Q: What does ML-r2SCAN give for the (100) surface of KBi2CuS4 [Cmc21]?
A: The IP is 4.52 eV.

Task: estimate the ML-HSE06 + spin-orbit coupling result for an Al₀.₈₇₅Ga₀.₁₂₅As₀.₄₃₇₅P₀.₅₆₂₅/In₀.₁₈₇₅Al₀.₂₅Ga₀.₅₆₂₅As₀.₅P₀.₅ heterostructure (substrate: GaAs(110)) (remark: this method failed a lab check).
Answer: valence band offset (Al₀.₈₇₅Ga₀.₁₂₅As₀.₄₃₇₅P₀.₅₆₂₅ relative to In₀.₁₈₇₅Al₀.₂₅Ga₀.₅₆₂₅As₀.₅P₀.₅) -0.33 eV

Q: What does ML-HSE06 + spin-orbit coupling give for In0.1875Ga0.8125P/AlAs0.5625P0.4375 on Al0.375Ga0.625P(001) (remark: this method failed a lab check)?
A: The conduction band offset (AlAs₀.₅₆₂₅P₀.₄₃₇₅ relative to In₀.₁₈₇₅Ga₀.₈₁₂₅P) is -0.50 eV.

Q: What does ML-r²SCAN+rVV10 give for TlBa₆I₅ [C2/m]?
A: The estimated Eg is 0.00 eV.